MgCdGe2As4 (space group I-4) was studied in ML-DFT (r2SCAN), where its m_h (∥ ab) equals 0.4 m0.